Surrogate-model predictions

Q: What does ML-estimated HSE06 give for substitutional Li on the Al site as a nearest neighbour of a single Al vacancy in α-Al2O3 (remark: shallow levels aren't counted)?
A: The transition level above valence band (-2/-3) is 2.15 eV.

Task: estimate the ML-HSE06 result for the Be_Ga-Cr_i complex in wurtzite GaN [P63mc] (remark: shallow levels aren't counted).
Answer: ε(+2/+1) − E_V 1.15 eV

Task: estimate the ML-predicted HSE06 result for the C_O-Hf_Sc complex in cubic Sc2O3 [Ia-3] (remark: shallow levels aren't counted).
Answer: thermodynamic +5/+3 level above the valence band 2.42 eV

Q: What does ML-HSE06 give for substitutional Pt on the C sublattice paired with S on the C site in β-SiC (remark: shallow levels aren't counted)?
A: The thermodynamic +2/+1 level above the valence band is 1.12 eV.